Estimates, from a fitted model

For each compound: ML-estimated mean atomic volume [Å³]; ML-estimated Young modulus [GPa]; ML-estimated bulk modulus [gigapascals]; ML-estimated highest zone-centre phonon frequency [cm⁻¹]; ML-estimated shear modulus [GPa]
Rb₃CoO₅ | 19.33, 27.2, 28.1, 873, 10.2
BaCe₀.₈Y₀.₂O₂.₉₂₅ | 16.85, 136, 106, 611, 53
Rb2ZnBi2Se5 | 30.6, 34.6, 24.3, 216, 13.6
AgAlCl₆ | 26.7, 14.1, 12.2, 466, 5.4
NbH₃C₂O₃ | 11.23, 33.5, 19.8, 3040, 13.3
CsVBHC₂O₉ | 13.31, 42.5, 26.1, 2400, 17.4
Cu₂NiGeSe₄ | 20.9, 66, 66, 272, 24.5
Cr₄NaBiO₁₄ | 14.82, 45.6, 39.0, 1013, 17.7
C16Br4F6N2O2 | 14.79, 11.5, 10.3, 2195, 4.50
Cu₅I₂O₄ | 16.43, 47.1, 47.2, 586, 17.9
Ag₂Li₃C₆SBrO₄ | 15.33, 30.4, 26.3, 1906, 11.7
Tb₃Ga₅S₁₂ | 21.6, 78, 63, 402, 30.5
PGa2 | 20.3, 100, 61, 339, 40.2
Gd2CdTe2Mo2O14 | 14.29, 79, 70, 916, 30.1
CGe₂ | 14.89, 235, 138, 704, 104
K2In2P3 | 27.8, 46.7, 33.7, 340, 18.6
Tb₀.₉₄Er₀.₀₆B₂ | 12.33, 310, 159, 695, 135
Sc₂Nb₆ZnGe₄ | 17.34, 225, 152, 335, 87
CrH₈C₄NCl₃ | 12.34, 16.7, 12.6, 3076, 6.6
YB₅BrO₁₁ (P2₁/c) | 13.66, 96, 66, 1485, 37.0
CuH₂₄C₁₆N₂Br₄ (P1) | 11.15, 12.3, 9.8, 3422, 4.84
NbSiBiPtO₈ | 12.73, 147, 116, 960, 58
ZnH₅C₂Ge | 11.47, 22.6, 14.0, 2773, 9.0
Li₄ZnP₂O₈ | 10.23, 101, 70, 1151, 40.7